Values estimated by a neural network for real and hypothetical materials (not simulated directly):

When crystalline TaC on an amorphous Al$_{2}$O$_{3}$ substrate is calculated with ML-r²SCAN (remark: a learned potential made the glass), the unrelaxed W$_{sep}$ is 1.45 J/m2.